In place of calculations or measurements, all entries below give a machine-learned model's estimate of what the named method would yield. Some random noise has been added.

Evaluating the dopant segregation energy for an extra H atom between lattice sites at the interface that SiGe(110) forms with TiSi2 (remark: an idealized interface) with surrogate r2SCAN gives about -1.4 eV.
Note on an interstitial Na atom with Br on the Si sublattice as its nearest neighbour in Si (Fd-3m) (remark: all defects neutral): defect-pair binding energy with surrogate HSE06 is 1.0 eV.
Our surrogate HSE06 estimate of the defect binding energy (pair and separate parts all uncharged, positive means bound) for one O atom in an interstitial position and substitutional Pt on the Ge site in adjacent positions in the germanium lattice is about 0.4 eV.
What does surrogate HSE06 give for the interstitial trapping energy (energy before capture minus energy after, neutral charge states throughout) of a vacancy whose nearest neighbours include three Bi in Ge (Fd-3m) with interstitial Ag attached? about 1.8 eV.
Checked the surrogate r2SCAN relaxed work of adhesion for zircon-type YVO4(100) coated with Ru(0001), with 7.9 C atoms per square nanometre at the boundary (remark: not checked against measurements) and got about 0.5 J/m².
